Calculated results with some random noise added

[approximate HSE06] o-HfO2 in Pca21, Hf-site Ta neighboring Hf-site Al: (2+/1+) charge transition level above the VBM = 0.59 eV
[approximate HSE06] 4H-SiC in P63mc, interstitial H next to interstitial O: (1+/1-) charge transition level above the VBM = 2.62 eV
[approximate HSE06] diamond cubic Si in Fd-3m, interstitial Cu: (1+/0) charge transition level above the VBM = 0.96 eV
[approximate HSE06] zinc-blende GaAs in F-43m, Cu on Ga's site next to Te on As's site: acceptor ionization energy (0/1-) = 0.58 eV